Machine-learning estimates, not calculations

Crystal & Theory & Remark & Work of separation [J/m²] \\
\hline
YB4 (100) on Ni3Sn4 (20-1) & estimated r2SCAN+rVV10 & - & 2.56 \\
Cu15Si4 (100) on ScNi2 (100) & estimated r2SCAN+rVV10 & - & 3.66 \\
Ti2AlN (0001) on PdTe2 (0001) & estimated r2SCAN+rVV10 & - & 3.02 \\
Cmcm TaB(111) on C2/m NbSb2(20-1) & estimated r2SCAN+rVV10 & - & 2.33 \\
Lu (0001) on V2AlC (0001) & estimated r2SCAN+rVV10 & - & 3.74 \\
Co(0001) on Na2O(110) (antifluorite structure) & estimated r2SCAN+rVV10 & this method failed a lab check: a work of adhesion's change between two substrates & 1.22 \\
CaO (100) on AgAlSe2 (103) & estimated r2SCAN+rVV10 & - & 0.57 \\
P4/nmm ZrSiSe(001) on Fm-3m Cs2ZrCl6(100) & estimated r2SCAN+rVV10 & this method failed a lab check: work of separation & 0.17 \\
P6/mmm YGa2(10-11) on Cmc21 Bi2SiO5(110) & estimated r2SCAN+rVV10 & this method failed a lab check: work of separation & 2.35 \\
VFeSb (110) on NiFe2O4 (100) [spinel (110)] & estimated r2SCAN+rVV10 & - & 2.82 \\
ZrTe2 (0001) on CoSn (10-10) & estimated r2SCAN+rVV10 & - & 1.03 \\
Ti (10-10) on TaAs (103) & estimated r2SCAN+rVV10 & - & 3.66 \\
BaNbO3 (100) on InP (100) & estimated r2SCAN+rVV10 & this method failed a lab check: work of separation & 1.61 \\
TaAs (101) on KBiS2 (11-20) & estimated r2SCAN+rVV10 & this method failed a lab check: work of separation & 0.98 \\
P42/mnm TiO2(100) on P63mc ZnO(10-10) & estimated r2SCAN+rVV10 & - & 0.84 \\
CrB4 (100) on ScS (100) & estimated r2SCAN+rVV10 & - & 2.84 \\
Nb3B4 (001) on Li2ZrF6 (10-11) & estimated r2SCAN+rVV10 & this method failed a lab check: work of separation & 0.47 \\
V (110) on WB (112) & estimated r2SCAN+rVV10 & - & 5.99 \\
Ge2Sb2Te5 (0001) on cubic CdS (111)A & estimated r2SCAN+rVV10 & - & 0.32 \\
ZrW2 (100) on Pt (110) & estimated r2SCAN+rVV10 & - & 6.47 \\
NaCl (110) on CaCN2 (11-20) & estimated r2SCAN+rVV10 & - & 0.41 \\
Cr3C (001) on MgSiN2 (100) & estimated r2SCAN+rVV10 & this method failed a lab check: work of separation & 3.85 \\
Fm-3m Al(100) on C2/m TaSb2(20-1) & estimated r2SCAN+rVV10 & - & 1.47 \\
R-3m PdCoO2(0001) on Aea2 Si2CN4(100) & estimated r2SCAN+rVV10 & this method failed a lab check: work of separation & 2.65 \\
In (101) on BaO (100) & estimated r2SCAN+rVV10 & this method failed a lab check: work of separation & 0.69 \\
MnPt (001) on HfRu (100) & estimated r2SCAN+rVV10 & - & 4.39 \\
MgO (100) on InSe (0001) [P-6m2] & estimated r2SCAN+rVV10 & - & 0.3 \\
Al (111) on Rh (111) & estimated r2SCAN+rVV10 & - & 4.84 \\
WC (11-20) on TbMg (100) & estimated r2SCAN+rVV10 & - & 3.51 \\
P-3m1 HfTe2(0001) on P-3m1 NiTe2(0001) & estimated r2SCAN+rVV10 & - & 0.41 \\
Zr(0001) on AlF3(01−12) (rhombohedral trifluoride structure) & estimated r2SCAN+rVV10 & this method failed a lab check: a work of adhesion's change between two substrates & 1.17 \\
Fm-3m NiSi2(111) on Pnma Ni2Si(001) & estimated r2SCAN+rVV10 & - & 2.92 \\